Values estimated by a neural network for known or invented materials.

[ML-r2SCAN+rVV10 with HSE06 band edges] Cu₃Au (111)/1L-phosphorene junction (remark: this method failed a lab check): electron barrier = 0.45 eV
[ML-r2SCAN+rVV10 with HSE06 band edges] niobium carbide (100)/1L-PdSe₂ junction (remark: this method failed a lab check): electron barrier = 0.72 eV
[ML-r2SCAN+rVV10 with HSE06 band edges] monolayer MoSSe (S side down) on TiS2 (remark: this method failed a lab check): electron barrier = 1.40 eV
[ML-r2SCAN+rVV10 with HSE06 band edges] monolayer Bi2Te3 on Ru(10-10) (remark: this method failed a lab check): electron barrier = -0.52 eV
[ML-r2SCAN+rVV10 with HSE06 band edges] 1T-TaS₂/1L-h-BN junction (remark: this method failed a lab check): electron barrier = 3.93 eV
[ML-r2SCAN+rVV10 with HSE06 band edges] rhenium (10-10)/1L-GaS junction (remark: this method failed a lab check): electron barrier = 0.89 eV
[ML-r2SCAN+rVV10 with HSE06 band edges] monolayer PdSe2 on NbSe2 (remark: this method failed a lab check): electron barrier = 1.71 eV
[ML-r2SCAN+rVV10 with HSE06 band edges] vanadium ditelluride/1L-BiOI junction (remark: this method failed a lab check): electron barrier = 0.05 eV
[ML-r2SCAN+rVV10 with HSE06 band edges] titanium (10-10)/1L-MoTe₂ junction (remark: this method failed a lab check): electron barrier = 0.76 eV
[ML-r2SCAN+rVV10 with HSE06 band edges] vanadium ditelluride/1L-α-In₂Se₃ (octahedral indium down) junction (remark: this method failed a lab check): electron barrier = -0.16 eV
[ML-r2SCAN+rVV10 with HSE06 band edges] zirconium ditelluride/1L-ZrSe₂ junction (remark: this method failed a lab check): electron barrier = 0.26 eV
[ML-r2SCAN+rVV10 with HSE06 band edges] monolayer PdSe2 on CuZn(110) (remark: this method failed a lab check): electron barrier = 0.94 eV
[ML-r2SCAN+rVV10 with HSE06 band edges] Ta₂Se/1L-α-In₂Se₃ (octahedral indium down) junction (remark: this method failed a lab check): electron barrier = -0.44 eV
[ML-r2SCAN+rVV10 with HSE06 band edges] thallium (0001)/1L-HfS₂ junction (remark: this method failed a lab check): electron barrier = 0.23 eV
[ML-r2SCAN+rVV10 with HSE06 band edges] monolayer BiOBr on Au(110) (remark: this method failed a lab check): electron barrier = -0.28 eV
[ML-r2SCAN+rVV10 with HSE06 band edges] yttrium (10-10)/1L-PtSe₂ junction (remark: this method failed a lab check): electron barrier = 1.47 eV
[ML-r2SCAN+rVV10 with HSE06 band edges] Td-MoTe₂/1L-WS₂ junction (remark: this method failed a lab check): electron barrier = 0.95 eV
[ML-r2SCAN+rVV10 with HSE06 band edges] CuZn (110)/1L-antimonene junction (remark: this method failed a lab check): electron barrier = 0.62 eV
[ML-r2SCAN+rVV10 with HSE06 band edges] hafnium nitride (100)/1L-WSSe (S side down) junction (remark: this method failed a lab check): electron barrier = 0.37 eV
[ML-r2SCAN+rVV10 with HSE06 band edges] iron (100)/1L-MoSi₂N₄ junction (remark: this method failed a lab check): electron barrier = -0.09 eV
[ML-r2SCAN+rVV10 with HSE06 band edges] monolayer α-In2Se3 (tetrahedral In down) on NbSe2 (remark: this method failed a lab check): electron barrier = 1.34 eV
[ML-r2SCAN+rVV10 with HSE06 band edges] purple plague (111)/1L-PtTe₂ junction (remark: this method failed a lab check): electron barrier = 0.79 eV
[ML-r2SCAN+rVV10 with HSE06 band edges] titanium nitride (110)/1L-phosphorene junction (remark: this method failed a lab check): electron barrier = 0.42 eV
[ML-r2SCAN+rVV10 with HSE06 band edges] thallium (10-10)/1L-BiOCl junction (remark: this method failed a lab check): electron barrier = -0.38 eV
[ML-r2SCAN+rVV10 with HSE06 band edges] nickel ditelluride/1L-MoSi₂N₄ junction (remark: this method failed a lab check): electron barrier = 0.95 eV
[ML-r2SCAN+rVV10 with HSE06 band edges] copper (100)/1L-SnO junction (remark: this method failed a lab check): electron barrier = 1.59 eV
[ML-r2SCAN+rVV10 with HSE06 band edges] monolayer GaTe on Td-MoTe2 (remark: this method failed a lab check): electron barrier = 1.21 eV
[ML-r2SCAN+rVV10 with HSE06 band edges] monolayer h-BN on Ru(0001) (remark: this method failed a lab check): electron barrier = 2.88 eV
[ML-r2SCAN+rVV10 with HSE06 band edges] antimony (01-12)/1L-Bi₂Se₃ junction (remark: this method failed a lab check): electron barrier = -0.73 eV
[ML-r2SCAN+rVV10 with HSE06 band edges] palladium (111)/1L-antimonene junction (remark: this method failed a lab check): electron barrier = 1.01 eV
[ML-r2SCAN+rVV10 with HSE06 band edges] tantalum disulfide/1L-PtS₂ junction (remark: this method failed a lab check): electron barrier = 1.71 eV
[ML-r2SCAN+rVV10 with HSE06 band edges] thallium (10-10)/1L-GaS junction (remark: this method failed a lab check): electron barrier = 0.36 eV